These calculated values have been blurred a little, so none is exact.

Modelling a defect pair of Ge replacing Ga and C replacing O in β-Ga₂O₃ (remark: C_O–Ge_Ga(+5) may not be converged; the host may rearrange around C_O–Ge_Ga(+5)) with approximate DFT-HSE06, one finds that the metastable trap depth Ec − Et (6+/5+) is about 3.7 eV.
We report the approximate DFT-HSE06 metastable trap depth Ec − Et (+/0) for H at an interstitial site in h-BN as 1.93 eV.
Turning to a defect pair of H at an interstitial site and H at an interstitial site in hafnon (HfSiO₄), the approximate DFT-HSE06 metastable trap depth Ec − Et (-/2-) amounts to 3.44 eV.
The short answer is that the approximate DFT-HSE06 metastable trap depth Ec − Et (3+/2+) for a defect pair of interstitial C and a Si-on-C antisite defect in 4H-SiC (P6₃mc, #186) (remark: Si_C–C_i(+2) has rearranged away from the named sites) is 2.25 eV.
[approximate DFT-HSE06] The metastable trap depth Ec − Et (+/0) for a defect pair of a Cd vacancy and P replacing Te in CdTe (remark: the host may rearrange around P_Te–v_Cd(+1); the host may rearrange around P_Te–v_Cd(0); P_Te–v_Cd can rearrange into a lower defect) is about 0.9 eV.
When H at an interstitial site in zircon-type HfSiO₄ is treated with approximate DFT-HSE06, the metastable trap depth Ec − Et (0/-) is 3.92 eV.
The metastable trap depth Ec − Et (2+/+) obtained with approximate DFT-HSE06 for a defect pair of interstitial Si and a substitutional Bi impurity in Si is about 0.75 eV.
With the approximate DFT-HSE06 functional, the metastable trap depth Ec − Et (-/2-) for a defect pair of C replacing N and C replacing N in beta-Si₃N₄ (P6₃/m, #176) works out to about 3.1 eV.
The value we adopt for the approximate DFT-HSE06 metastable trap depth Ec − Et (4+/3+) of a defect pair of a Si-on-C antisite defect and Al replacing Si in 4H-SiC (P6₃mc, #186) (remark: Al_Si–Si_C(+4) may not be converged) is about 2.40 eV.
For a system consisting of a defect pair of Y replacing Zr and Y replacing Hf in HfZrO₄ (Pc, #7, ordered mixed crystal), the approximate DFT-HSE06 metastable trap depth Ec − Et (0/-) is about 4.63 eV.
